Neural-network predictions for materials that may not exist (not simulated directly)

crystal	space group	case	theory	remark	result
SmMo2Fe10	Immm	-	ML-DFT-r2SCAN	-	interband ε2 (0.5 eV) 83
BaLa2CaTa	P4/mmm	-	ML-DFT-r2SCAN	-	reflectance (633 nm) 56.9 %
Pa2NiTe4	Cmcm	-	ML-r2SCAN+rVV10	-	interband ε2 (0.5 eV) 17.1
amorphous Sb97In3 oxide	-	-	ML-r2SCAN with HSE06's shift	a learned potential made the glass; this method failed a lab check	refractive index at 633 nm 2.054
CsInSe	P21/m	-	ML-r2SCAN+rVV10	-	vibrational free energy (600 K) -274 meV/atom
Tb2Si2Se3O3	Pnma	point defect Cl_O, in the growth that favours it most	ML-r2SCAN with HSE06 band edges	further charges may be stable	formation energy with Fermi level at valence band top (charge +1) 0.43 eV
Zr4Sc2Sn7Ir5	P4/mbm	-	ML-DFT-r2SCAN	-	lowest plasmon 16.1 eV
Sc2CoSn6	Cmmm	-	ML-DFT-r2SCAN	-	elastic constant (C12) 41 GPa
Ra2GdTaO6	Fm-3m	-	ML-DFT-r2SCAN	-	predicted least direct gap slope with log volume -1.39 eV
Rb3Sr2NpO6	C2/m	-	ML-r2SCAN+rVV10	-	volume 18.2 Å³/atom
TiMoAl2	P4/mmm	-	ML-DFT-r2SCAN	-	resistivity times mean free path along worst axis 12.6 ×10⁻¹⁶ Ω m²
C13H11BrN2O	P-1	-	ML-DFT-r2SCAN	-	net moment 0.000 μB/atom
NbSbO5	Cmcm	-	ML-DFT-r2SCAN	-	vibrational free energy (298 K) 50 meV/atom
LaMgAu2Al2	P-3m1	-	ML-DFT-r2SCAN	-	permittivity at 633 nm (ε2) 14.3
ordered MnCuSn0.5Ge0.5	P63/mmc	-	ML-DFT-r2SCAN	-	bulk over shear modulus 1.91
Li2Ac3RuO5	C2/m	at 300 K	ML-DFT-r2SCAN	-	median free path (heat carriers) 30.7 nm